Surrogate-model predictions for known or invented materials (not simulated directly):

Compound; Space group; Case; Functional; Remark; Result
Tl5GdSe4; C2/m; -; ML-r2SCAN+rVV10; -; predicted E_gap 0.51 eV
C9H7NO4Zn; C2/c; Pb on O's site; ML-HSE06; further charges may be stable; ε(0/+1) − Ev 2.32 eV
amorphous Si85Sr11Ti4 oxide; -; -; ML-HSE06; a learned potential made the glass; predicted E_gap (incl. tail states) 4.85 eV
Y; I4/mmm; dilute Pd solute; ML-r2SCAN; -; dissolution energy from the elemental solute -1.12 eV
Pnma LaScO₃(100)/Ibam SiS₂(010) heterojunction; -; -; ML-r2SCAN+rVV10 with HSE06 band edges; -; valence band offset of LaScO₃ with respect to SiS₂ 0.30 eV
indium bismuth gold fluoride (In₂BiAuF₆); P1; -; ML-r2SCAN+rVV10; -; hole mass 1.94 m_e
Sc₆Al₉Si₂Ni₃₂; I4/m; -; ML-r2SCAN; -; ΔEf -0.52 eV per atom
CrOs; Pmma; (012) surface; ML-r2SCAN; -; specific surface energy 2.89 J/m²
Ac₂ScSn₃S₆Cl₃; R3; -; ML-r2SCAN+rVV10; -; hole mass 1.04 m_e
hafnium titanium aluminum carbide (Hf₃Ti₁₂Al₄C); Cmcm; -; ML-PBEsol; -; ρ(300 K) 153 μΩ-cm
In0.5625Ga0.4375As/ZnS0.5625Te0.4375 on ZnS0.3125Te0.6875(001); -; -; ML-HSE06+SOC; this method failed a lab check; valence band offset of In₀.₅₆₂₅Ga₀.₄₃₇₅As with respect to ZnS₀.₅₆₂₅Te₀.₄₃₇₅ 0.44 eV
Nb(100) contact to monolayer arsenene; -; -; ML-r2SCAN+rVV10 with HSE06 band edges; this method failed a lab check; n-type Schottky barrier height 1.22 eV
indium bismuth oxide (InBiO₃); R3̄; -; ML-r2SCAN; -; high-frequency dielectric constant ε∞ (r2SCAN) 4.78
P4₂/nmc HfO₂(101) contacted by Fm3̄m HfN(100); -; -; ML-r2SCAN+rVV10 with HSE06 band edges; this method failed a lab check; n-type Schottky barrier height 1.31 eV
SnAs in bilayer form; -; -; ML-r2SCAN+rVV10; this method failed a lab check; work of separation W_sep 0.356 J/m²
amorphous SiO₂/HfO₂ stack with an oxide layer whose cations are 50% magnesium and 50% lutetium; -; -; ML-r2SCAN; "a learned potential made the glass; this method failed a lab check; the HfO2 is largely crystalline"; ΔVT -0.283 V
yttrium magnesium platinum oxide (Y₂Mg₃Pt₂O₁₀); Cmcm; -; ML-r2SCAN; -; average linear thermal expansivity at room temperature 7.5 ×10⁻⁶ K⁻¹
yttrium sodium bismuth sulfide (YNaBi₂S₅); Cmc2₁; -; ML-r2SCAN+rVV10; -; hole mass 0.91 m_e
Sr₂ScNi₄Te₂O₁₆; C2/c; -; ML-r2SCAN+U; without LO-TO splitting; highest optical phonon frequency at Γ 726 cm⁻¹
Cr-Pt compound CrPt; P4/mmm; (101) face; ML-RPBE; -; adsorption energy of atomic chlorine at the GGA-RPBE level -1.33 eV
TiCo5Ga2; I4/mmm; -; ML-r2SCAN; -; plasma frequency 3.40 eV
crystalline NbYC₂ on top of Al₂O₃, with 2 O/nm² at the interface; -; -; ML-r2SCAN; "a learned potential made the glass; this method failed a lab check"; Φm,eff 3.49 eV
Sb(011̄2) contact to monolayer SnSe₂; -; -; ML-r2SCAN+rVV10; -; energy per unit area to separate the interface into unrelaxed slabs 0.38 J/m²
lithium platinum rhodium oxide (LiPtRhO₄); Imma; point defect N_O; an ML model of the study of a defect (r2SCAN, against HSE06's band edges); further charges may be stable; defect formation energy at mid-gap under the most favorable growth conditions 2.73 eV